Calculated results with some random noise added

{"compound": "monoclinic hafnium oxide", "system": "(In_{Hf}–S_{O}) defect complex", "method": "approximate HSE", "remark": "In_Hf–S_O(+7) may not be converged; In_Hf–S_O(+5) can rearrange into a lower defect; In_Hf–S_O(+5) may not be converged; a level of In_Hf–S_O may be missing", "transition level (7+/5+) below E_c [eV]": 5.27}
{"compound": "monoclinic zirconia", "space_group": "No. 14", "system": "(Cl_{O}–Hf_{Zr}) defect complex", "method": "approximate HSE", "E_b for Cl_{O}^{1+} + Hf_{Zr}^{0} → (Cl_{O}–Hf_{Zr})^{1+} (> 0 is attractive) [eV]": -0.17}
{"compound": "ZnTe", "space_group": "F-43m", "system": "Ga migration by the interstitial mechanism, zinc-blende, charge +1", "method": "approximate r²SCAN", "3D migration energy barrier E_m [eV]": 1.19}
{"compound": "alpha-quartz silica", "space_group": "No. 154", "system": "(As_{Si}–Va_{O}) defect complex", "method": "approximate HSE", "E_b for neutral defects (> 0 is attractive) [eV]": 2.33}